{"formula": "SnV₆O₁₂", "sg": "P-1, triclinic", "xc": "ML-r2SCAN+rVV10", "compression modulus [GPa]": 186}
{"formula": "sodium hexafluoroyttrate (Na₃YF₆)", "sg": "P2₁/c, monoclinic", "xc": "ML-r²SCAN", "remark": "without LO-TO splitting", "highest optical phonon frequency at Γ [1/cm]": 483}